However they are worded, all statements below give machine-learned estimates of the named method's results, not calculations or measurements. Some random noise has been added.

What does ML-predicted r2SCAN give for the segregation energy per atom (most stable interface position minus a position inside the semiconductor) of interstitial W where Lu3Si5 (AlB2 type with ordered vacancies) meets Si(111) (remark: an idealized interface)? -1.5 eV.
The ML-predicted HSE06 value of the pairing energy (isolated neutral defects minus neutral pair, positive if bound) for a single Li atom replacing Si adjacent to Be on the Si sublattice in silicon is about 1.6 eV.
Property: interstitial-to-cluster binding energy; system: interstitial H held at the vacancy-centred BV cluster in Si (remark: all defects neutral); ML-predicted HSE06 value: 2.9 eV.
Using ML-predicted r2SCAN+rVV10, we find that the work of separation (relaxed, with the impurity staying on whichever surface gives the lower energy) for W2C(111) (ζ-Fe2N structure) coated with Ag(111), with a sheet density of 1.3e15 Cl atoms per cm² at the boundary (remark: this method has passed no lab check, and failed one on pairs that react) is about 1.7 J/m2.
